Estimates for ideal, clean interfaces

Compound, Functional, Remark, Result
orthorhombic Ag₃Sn(100)/cubic LaMg₂(111), ML-estimated r2SCAN+rVV10, -, work of separation per unit area 2.07 J/m^2
cubic RbBr(100)/cubic K₂PtCl₆(100), ML-estimated r2SCAN+rVV10, -, work of separation per unit area 0.18 J/m^2
cubic Ta₃Al₂C(100)/tetragonal CaMoO₄(001), ML-estimated r2SCAN+rVV10, this method failed a lab check: work of separation, work of separation per unit area 1.67 J/m^2
cubic LuMg(110)/cubic LiCl(100), ML-estimated r2SCAN+rVV10, this method failed a lab check: work of separation, work of separation per unit area 0.48 J/m^2
cubic NdHg(100)/cubic YNiSb(110), ML-estimated r2SCAN+rVV10, this method failed a lab check: work of separation, work of separation per unit area 2.17 J/m^2
tetragonal Sr₂Nb₅O₉(001)/orthorhombic Hf₃AlN(021), ML-estimated r2SCAN+rVV10, -, work of separation per unit area 2.35 J/m^2
hexagonal LaCu₂(0001)/tetragonal BaWO₄(101), ML-estimated r2SCAN+rVV10, this method failed a lab check: work of separation, work of separation per unit area 0.74 J/m^2
Os(0001) bonded to rock salt-structured ZrN(110), ML-estimated r2SCAN+rVV10, "this method has passed no lab check, and failed one on pairs that react", interface separation energy 3.81 J/m^2
tetragonal Ta₅Ge₃(110)/rhombohedral RbTmO₂(101̄4), ML-estimated r2SCAN+rVV10, this method failed a lab check: work of separation, work of separation per unit area 1.83 J/m^2
hexagonal YSi₂(101̄0)/orthorhombic YScO₃(001), ML-estimated r2SCAN+rVV10, this method failed a lab check: work of separation, work of separation per unit area 1.38 J/m^2
cubic Mg₃P₂(110)/cubic RbGeI₃(110), ML-estimated r2SCAN+rVV10, -, work of separation per unit area 0.67 J/m^2
cubic TaN(100)/tetragonal CuBS₂(103), ML-estimated r2SCAN+rVV10, this method failed a lab check: work of separation, work of separation per unit area 1.06 J/m^2
hexagonal BaAg₅(0001)/cubic RhSi(111), ML-estimated r2SCAN+rVV10, -, work of separation per unit area 2.3 J/m^2
Fddd Ag2SO4(011) on Pnma SrZrO3(001), ML-estimated r2SCAN+rVV10, -, work of separation per unit area 1.41 J/m^2
TiO₂(112) (I4₁/amd)/tetragonal ZnSiAs₂(100), ML-estimated r2SCAN+rVV10, -, work of separation per unit area 0.59 J/m^2
trigonal ZrTe₂(0001)/orthorhombic SrSi₆N₈(010), ML-estimated r2SCAN+rVV10, this method failed a lab check: work of separation, work of separation per unit area 0.26 J/m^2